ML estimates

When amorphous Ge8Te53S36Se3 is calculated with ML-r2SCAN+rVV10 (remark: a learned potential made the glass), the density is 4.55 g/cm3.

We ran ML-r2SCAN+rVV10 on non-crystalline LaSiHfO$_x$N$_y$ (La:Si:Hf = 60:21:19, O:N = 50:50) (remark: a learned potential made the glass) and found that its density is 6.42 g/cm3.

We ran ML-r2SCAN+rVV10 on non-crystalline SiAlBO$_x$N$_y$ (Si:Al:B = 73:15:12, O:N = 82:18) (remark: a learned potential made the glass) and found that its density is 2.40 g/cm3.

When amorphous Hf50Zn35Nb15 oxide is calculated with ML-r2SCAN+rVV10 (remark: a learned potential made the glass), the density is 7.67 g/cm3.

When non-crystalline Si$_{0.84}$P$_{0.16}$O$_{2.08}$ is calculated with ML-r2SCAN+rVV10 (remark: a learned potential made the glass), the density is 2.26 g/cm3.

When non-crystalline Ba$_7$Ge$_{18}$Se$_{75}$ is calculated with ML-r2SCAN+rVV10 (remark: a learned potential made the glass), the density is 4.40 g/cm3.

We ran ML-r²SCAN on amorphous Ta69B15Co7Zr9 (remark: a learned potential made the glass) and found that its density is 14.19 g/cm3.

When non-crystalline SiMgO$_x$N$_y$ (Si:Mg = 83:17, O:N = 21:79) is calculated with ML-r2SCAN+rVV10 (remark: a learned potential made the glass), the density is 2.94 g/cm3.

When non-crystalline YInO$_x$N$_y$ (Y:In = 72:28, O:N = 50:50) is calculated with ML-r2SCAN+rVV10 (remark: a learned potential made the glass), the density is 5.48 g/cm3.

When non-crystalline Si$_{0.44}$Ga$_{0.36}$In$_{0.2}$O$_{1.72}$ is calculated with ML-r2SCAN+rVV10 (remark: a learned potential made the glass), the density is 4.07 g/cm3.

We ran ML-r2SCAN+rVV10 on non-crystalline As$_{26}$S$_{26}$Si$_{24}$Te$_{24}$ (remark: a learned potential made the glass) and found that its density is 3.58 g/cm3.

We ran ML-r2SCAN+rVV10 on non-crystalline Ag$_7$Ga$_{21}$Te$_{72}$ (remark: a learned potential made the glass) and found that its density is 5.76 g/cm3.

We ran ML-r2SCAN+rVV10 on amorphous Sn17Se83 (remark: a learned potential made the glass) and found that its density is 4.56 g/cm3.

We ran ML-r2SCAN+rVV10 on non-crystalline HfSrO$_x$N$_y$ (Hf:Sr = 78:22, O:N = 59:41) (remark: a learned potential made the glass) and found that its density is 8.53 g/cm3.

We ran ML-r2SCAN+rVV10 on non-crystalline Ti$_{0.41}$Ta$_{0.32}$Te$_{0.21}$Si$_{0.06}$O$_{2.16}$ (remark: a learned potential made the glass) and found that its density is 5.52 g/cm3.

When non-crystalline Zn$_{0.51}$In$_{0.28}$Ga$_{0.21}$O$_{1.25}$ is calculated with ML-r2SCAN+rVV10 (remark: a learned potential made the glass), the density is 5.92 g/cm3.

When a-Ba$_{18}$Ca$_{66}$P$_{16}$ is calculated with ML-r²SCAN (remark: a learned potential made the glass), the density is 2.47 g/cm3.

When amorphous N65B35 oxide is calculated with ML-r2SCAN+rVV10 (remark: a learned potential made the glass), the density is 3.02 g/cm3.

When non-crystalline SiTeHfO$_x$N$_y$ (Si:Te:Hf = 40:37:23, O:N = 70:30) is calculated with ML-r2SCAN+rVV10 (remark: a learned potential made the glass), the density is 5.39 g/cm3.

We ran ML-r²SCAN on a-B$_{21}$Cr$_{11}$Fe$_{59}$Mo$_9$ (remark: a learned potential made the glass) and found that its density is 7.50 g/cm3.

We ran ML-r2SCAN+rVV10 on non-crystalline La$_{0.52}$Hf$_{0.21}$Y$_{0.17}$Si$_{0.1}$O$_{1.655}$ (remark: a learned potential made the glass) and found that its density is 6.42 g/cm3.

When non-crystalline Co$_{41}$P$_{28}$Si$_{12}$Ta$_{19}$ is calculated with ML-r²SCAN (remark: a learned potential made the glass), the density is 9.27 g/cm3.

When a-Al$_{22}$In$_{52}$Ta$_{26}$ is calculated with ML-r²SCAN (remark: a learned potential made the glass), the density is 8.81 g/cm3.

When non-crystalline SiZnO$_x$N$_y$ (Si:Zn = 71:29, O:N = 40:60) is calculated with ML-r2SCAN+rVV10 (remark: a learned potential made the glass), the density is 3.38 g/cm3.

When non-crystalline Si$_{0.49}$Zn$_{0.36}$In$_{0.15}$O$_{1.565}$ is calculated with ML-r2SCAN+rVV10 (remark: a learned potential made the glass), the density is 3.95 g/cm3.

We ran ML-r2SCAN+rVV10 on non-crystalline Ta$_{0.49}$Ti$_{0.31}$La$_{0.2}$O$_{2.145}$ (remark: a learned potential made the glass) and found that its density is 6.54 g/cm3.

When amorphous Ti50Te43Zr7 oxide is calculated with ML-r2SCAN+rVV10 (remark: a learned potential made the glass), the density is 4.75 g/cm3.

We ran ML-r2SCAN+rVV10 on amorphous Ge31Na38Se31 (remark: a learned potential made the glass) and found that its density is 4.13 g/cm3.

When amorphous Fe84B9Ta2Si5 is calculated with ML-r²SCAN (remark: a learned potential made the glass), the density is 7.66 g/cm3.

When non-crystalline Zn$_{0.61}$Al$_{0.28}$In$_{0.11}$O$_{1.195}$ is calculated with ML-r2SCAN+rVV10 (remark: a learned potential made the glass), the density is 4.95 g/cm3.

When non-crystalline Sn$_{0.42}$Zn$_{0.33}$Hf$_{0.18}$Si$_{0.07}$O$_{1.67}$ is calculated with ML-r2SCAN+rVV10 (remark: a learned potential made the glass), the density is 6.65 g/cm3.

We ran ML-r²SCAN on a-Fe$_{89}$Ga$_8$P$_3$ (remark: a learned potential made the glass) and found that its density is 7.56 g/cm3.